Estimated by a model fitted to DFT

We ran ML-predicted HSE on a defect pair of an oxygen substitutional on carbon and a scandium substitutional on silicon in 4H-SiC (#186) and found that its binding energy Eb ((O_C-Sc_Si)⁻ formed from O_C⁰ + Sc_Si⁻, energy cost of separating the pair) is 1.57 eV.

We ran ML-estimated r²SCAN on Ru migration by the interstitial mechanism in BN (P63/mmc) (hexagonal, charge +1) and found that its migration barrier is 0.51 eV.

We ran surrogate HSE on a defect pair of an interstitial chromium atom and an interstitial vanadium atom in wurtzite GaN (remark: shallow levels aren't counted) and found that its (2+/+) charge transition level above the VBM is 2.08 eV.

When W on In's site next to interstitial Li in bixbyite In2O3 (Ia-3) is calculated with surrogate HSE, the binding energy Eb ((W_In-Liᵢ)³⁺ formed from W_In³⁺ + Liᵢ⁺ + e⁻, energy cost of separating the pair) is -0.66 eV.